| Crystal | Space group | System | Functional | Remark | Result |
|---|---|---|---|---|---|
| Hf3Lu on top of HfO2 | - | - | ML-DFT-r2SCAN | a learned potential made the glass | work of separation with slabs frozen at the interface geometry 3.83 J/m^2 |
| Cs6Ba2H3Au2I5(0001) surface | #164 | - | ML-DFT-r2SCAN | - | surface energy 0.12 J/m^2 |
| glassy Ga–Si–Sb–S (11 at.% Ga, 23 at.% Si, 3 at.% Sb and 63 at.% S) | - | - | ML-DFT-HSE06 | a learned potential made the glass | estimated band gap excluding tail states 3.02 eV |
| monolayer MoS2 on a Ta2Se electrode | - | - | ML-r2SCAN+rVV10 with HSE06 band edges | this method failed a lab check | n-type Schottky barrier 0.15 eV |
| ordered Y2Se0.75S2.25 | #12 | - | ML-r2SCAN+rVV10 | without LO-TO splitting | highest-frequency Γ mode without LO–TO splitting 326 cm^-1 |
| Ge(100)/Ni2B interface | - | - | ML-r2SCAN with HSE06 band edges | this method failed a lab check | n-type Schottky barrier 0.59 eV |
| BiIn2Te3 | #164 | - | ML-r2SCAN+rVV10 | - | estimated bandgap energy 0.00 eV |
| Ba3SrSn2Si4O14 | Cm | - | ML-DFT-r2SCAN | - | static dielectric constant κ 10.9 |
| Bi2(CN2)NCl | #65 | for T = 300 K | ML-DFT-r2SCAN | - | isotopically pure κ_ph 2.04 W m-1 K-1 |
| yttrium pentaphosphide | #11 | sulfur-on-phosphorus substitution | ML-DFT-HSE06 | further charges may be stable | donor level (+1/0) above E_v 0.64 eV |
| LaxBi1−xScO3 (x = 0.5)–KTaO3 heterointerface (substrate: SrTiO3(001)) | - | - | an ML model of a dielectric-dependent hybrid + SOC | this method failed a lab check | valence band discontinuity ΔE_v (positive if higher in La0.5Bi0.5ScO3) 1.22 eV |
| Ba2CuAlF9 | #4 | barium-site vacancy | ML-DFT-HSE06 | further charges may be stable | acceptor level (0/-1) above E_v 1.00 eV |
| Sc2NiIr | #225 | - | ML-DFT-r2SCAN | - | formation energy from the elements -0.82 eV atom⁻¹ |
| Ca2LaMoO6 | P21/c | Ca migration by the vacancy mechanism, charge: 3, path: the easiest | ML-r2SCAN on a learned potential's paths | - | migration energy barrier 1.50 eV |
| MgBe3Te2Se2 | #4 | - | ML-r2SCAN+rVV10 | - | estimated bandgap energy 2.99 eV |
| Ir(111)/MoB2(01−12) | - | - | ML-r2SCAN+rVV10 | this method failed a lab check | ideal work of separation 4.19 J/m^2 |
| In0.1875Al0.125Ga0.6875As/InP on GaAs(110) | - | - | ML-HSE06 + SOC | this method failed a lab check | valence band discontinuity ΔE_v (positive if higher in In0.1875Al0.125Ga0.6875As) 0.26 eV |
| O in Ag at 550 K | - | - | ML-DFT-r2SCAN | - | free energy change per solute atom on segregation from the bulk to grain boundaries -0.37 eV |
| Ni2TaAg(111) surface | #225 | - | ML-DFT-r2SCAN | - | surface energy 1.95 J/m^2 |
| elemental chromium | #194 | Rh in dilute solid solution | ML-DFT-r2SCAN | - | solution energy relative to the elemental solute -0.17 eV |
| crystalline Sb on top of Al2O3, interfacial oxygen 4.5 nm⁻² | - | - | ML-DFT-r2SCAN | a learned potential made the glass | work of separation with slabs frozen at the interface geometry 1.75 J/m^2 |
| InAs(100)/V3Si interface | - | - | ML-DFT-r2SCAN | - | interfacial energy σ 0.80 J/m^2 |
| amorphous Hf50Al21Zr17B12 oxynitride with 16% N | - | - | ML-DFT-r2SCAN | a learned potential made the glass | static relative permittivity 17.6 |
| ZnSe1−xTex (x = 0.1875)–Ge heterointerface (substrate: GaAs(001)) | - | - | ML-HSE06 + SOC | this method failed a lab check | conduction band discontinuity ΔE_c (positive if higher in Ge) -0.13 eV |
| RbGe3TaO9 | #11 | - | ML-DFT-HSE06 | - | ε_∞ 2.96 |
| CsReF6 | R-3 | - | ML-DFT-r2SCAN | - | static dielectric constant κ 5.13 |
| Fm-3m Au(110) on C2/m Y2Si2O7(110) | - | - | ML-r2SCAN+rVV10 with HSE06 band edges | this method failed a lab check | n-type Schottky barrier 3.09 eV |
| AlN–In0.0625Al0.5Ga0.4375N heterointerface (substrate: GaN(0001)) | - | - | ML-HSE06 + SOC | this method failed a lab check | conduction band discontinuity ΔE_c (positive if higher in In0.0625Al0.5Ga0.4375N) -1.03 eV |
| monolayer SnO on graphite | - | - | ML-r2SCAN+rVV10 with HSE06 band edges | this method failed a lab check | n-type Schottky barrier 2.38 eV |
| ZnS1−xTex (x = 0.4375)–InAs1−xPx (x = 0.9375) heterointerface (substrate: GaAs(001)) | - | - | ML-HSE06 + SOC | this method failed a lab check | valence band discontinuity ΔE_v (positive if higher in ZnS0.5625Te0.4375) -0.16 eV |
| CaTaS3 | #221 | - | ML-DFT-r2SCAN | - | Drude plasma frequency 3.90 eV |
| PbZrxSn1−xO3 (x = 0.25)–SrZrxSn1−xO3 (x = 0.5) heterointerface (substrate: KTaO3(001)) | - | - | an ML model of a dielectric-dependent hybrid + SOC | this method failed a lab check | conduction band discontinuity ΔE_c (positive if higher in SrZr0.5Sn0.5O3) 2.38 eV |